Estimated by a model fitted to DFT

{"compound": "Si-I", "system": "Li on Si's site next to interstitial Cr", "method": "ML-HSE06", "binding energy (positive if they attract) (Li_Si(0) + Cr_i(+1) → Li_Si–Cr_i(+1)) [eV]": 1.66}
{"compound": "CuAu-I ordered InGaAs2", "space_group": "P-4m2", "system": "nearest-neighbor pair of Y substituting for In and a W atom occupying a Ga site, an ordered alloy", "method": "surrogate HSE06", "neutral complex dissociation energy [eV]": 0.03}
{"compound": "BN", "space_group": "F-43m", "system": "O at a site normally held by N directly beside W occupying one B site", "method": "ML-predicted HSE06", "binding energy (positive if they attract) (O_N(+1) + W_B(+1) → O_N–W_B(+2)) [eV]": -0.2}
{"compound": "α-quartz SiO2", "system": "interstitial K adjacent to one Na atom in an interstitial position", "method": "ML-predicted HSE06", "binding energy associated with K_i(-1) + Na_i(+1) → K_i–Na_i(0) [eV]": 1.94}
{"compound": "polar orthorhombic HfO2", "system": "substitutional N on the O site and an empty O lattice site on neighbouring sites", "method": "surrogate HSE06", "binding energy for E_F pinned at mid-gap [eV]": 0.77}
{"compound": "rutile SnO2", "system": "complex of a Zr atom occupying a Sn site and a vacant O site", "method": "surrogate HSE06", "binding energy (Fermi level at the valence band's top) [eV]": -0.05}
{"compound": "C", "space_group": "Fd-3m", "system": "Co_C-V_C pair", "method": "ML-HSE06", "neutral complex dissociation energy [eV]": 8.13}
{"compound": "InGaZnO4", "space_group": "P2/m", "system": "Li_Zn-Zr_In pair, an ordered alloy", "method": "estimated HSE06", "binding energy for E_F pinned at mid-gap [eV]": 0.43}
{"compound": "wurtzite GaN", "system": "P_N-W_Ga complex", "method": "surrogate HSE06", "fixed-charge binding energy (q = +3) [eV]": 0.23}
{"compound": "rock-salt MgO", "system": "interstitial C beside a La atom occupying a Mg site", "method": "ML-predicted HSE06", "binding energy of the complex formed via La_Mg(+1) + C_i(-1) → La_Mg–C_i(0) [eV]": 0.91}
{"compound": "α-Al2O3", "system": "substitutional Zr on the Al sublattice beside S at an O site", "method": "ML-HSE06", "binding energy (positive if they attract) (between neutral defects) [eV]": 0.31}
{"compound": "rhombohedral LaAlO3", "system": "single H interstitial as a nearest neighbour of the C interstitial", "method": "ML-HSE06", "binding energy (positive if they attract) (C_i(-2) + H_i(+1) → C_i–H_i(-1)) [eV]": 1.77}
{"compound": "w-AlN", "system": "Na atom at an interstitial site beside a K atom at an interstitial site", "method": "estimated HSE06", "fixed-charge binding energy for K_i(+1) + Na_i(+1) → K_i–Na_i(+2) [eV]": -0.32}
{"compound": "monoclinic ZrO2", "space_group": "P21/c", "system": "In_Zr substitutional defect in the first coordination shell of Ti on the Zr sublattice", "method": "surrogate HSE06", "reaction energy gain for In_Zr(-1) + Ti_Zr(0) → In_Zr–Ti_Zr(-1) [eV]": 0.14}
{"compound": "hafnon, HfSiO4", "system": "nearest-neighbor pair of a missing Hf atom and a W atom occupying a Hf site", "method": "estimated HSE06", "binding energy for W_Hf(+2) + v_Hf(-4) → W_Hf–v_Hf(-2) [eV]": 2.83}
{"compound": "wurtzite ZnO", "system": "F_O-Hf_Zn pair", "method": "estimated HSE06", "binding energy (positive if they attract) (Fermi level at the valence band's top) [eV]": -1.19}
{"compound": "fluorite CeO2", "system": "single Ni interstitial as a nearest neighbour of the Sr-on-Ce substitution", "method": "ML-predicted HSE06", "binding energy in the neutral charge state [eV]": 4.03}
{"compound": "zinc-blende InP", "space_group": "F-43m", "system": "Ga_P-Sn_In complex", "method": "estimated HSE06", "fixed-charge binding energy (q = +1) [eV]": 0.43}
{"compound": "beta-Si3N4", "space_group": "P63/m", "system": "interstitial oxygen beside silver substituting for silicon", "method": "surrogate HSE06", "energy gain upon Ag_Si(-1) + O_i(0) → Ag_Si–O_i(-1) [eV]": 1}
{"compound": "4H-SiC", "system": "Sc on Si's site next to interstitial N", "method": "estimated HSE06", "E_B (neutral) [eV]": 1.69}
{"compound": "diamond-cubic Ge", "system": "interstitial Be atom paired with interstitial H at nearest-neighbour distance", "method": "surrogate HSE06", "binding energy of the neutral pair [eV]": 1.67}
{"compound": "HfZrO4", "space_group": "Pc", "system": "B_Hf-C_Zr pair, an ordered alloy", "method": "ML-HSE06", "charge-conserving binding energy for B_Hf(+1) + C_Zr(+1) → B_Hf–C_Zr(+2) [eV]": 1.58}
{"compound": "zinc-blende GaAs", "system": "Ti atom occupying a Ga site beside In substituting for Ga", "method": "surrogate HSE06", "binding energy of the pair in charge state 0 [eV]": 0.02}
{"compound": "sinoite (Si2N2O)", "system": "nearest-neighbour configuration of F on the N sublattice and an extra Cl atom between lattice sites", "method": "estimated HSE06", "binding energy with pair and constituents neutral [eV]": 2.8}